Machine-learning estimates, not calculations

We ran estimated r2SCAN+rVV10 on P6/mmm ZrB2(11-20) on Pnnm Pd2B(101) and found that its work of separation is 3.5 J m-2. When ZrOS(110)/Ag2O(110) is calculated with estimated r2SCAN+rVV10, the work of separation is 1.3 J m-2. We ran estimated r2SCAN+rVV10 on P63/mmc LaSeF(0001) on I41/amd ThSiO4(100) and found that its work of separation is 1 J m-2. We ran estimated r2SCAN+rVV10 on PtGe(001)/Ni3Sn4(100) and found that its work of separation is 2.5 J m-2. When TaIr3(100)/MoSi2(001) is calculated with estimated r2SCAN+rVV10, the work of separation is 5.3 J m-2. When Pm-3m PdCu3(100) on Pm-3m NiAl(110) is calculated with estimated r2SCAN+rVV10, the work of separation is 3.4 J m-2. We ran estimated r2SCAN+rVV10 on I-42m Cu2CdSiTe4(001) on P4/nmm LaOCl(001) and found that its work of separation is 0.2 J m-2. We ran estimated r2SCAN+rVV10 on PtTe(0001)/SnO2(100) (remark: this method failed a lab check: work of separation) and found that its work of separation is 0.4 J m-2. We ran estimated r2SCAN+rVV10 on Pd2Si(10-10)/IrGe(001) and found that its work of separation is 3 J m-2. We ran estimated r2SCAN+rVV10 on HgPo(110)/rhombohedral LaAlO3(10-14) (remark: this method failed a lab check: work of separation) and found that its work of separation is 0.7 J m-2. When TiB2(10-12)/SrMg(110) is calculated with estimated r2SCAN+rVV10, the work of separation is 2.2 J m-2. When P63/mmc Be(0001) on P6/mmm YB2(11-20) is calculated with estimated r2SCAN+rVV10, the work of separation is 2.2 J m-2.